Properties predicted by machine learning for possibly hypothetical materials

1. La3MgAg3 in Imm2: ML-DFT-r2SCAN density 6.5 g cm⁻³
2. U4P3S in I4/mmm: ML-DFT-r2SCAN fraction of daylight transmitted by a 10-nm-thick film 42 %
3. MgW3O8 in C2/m: ML-r2SCAN+U negative ratio of transverse to axial strain 0.29
4. non-crystalline Nb27.71Ta0.86O71.43: ML-r2SCAN+rVV10 (remark: a learned potential made the glass) average distance between bonded atoms 1.96 Å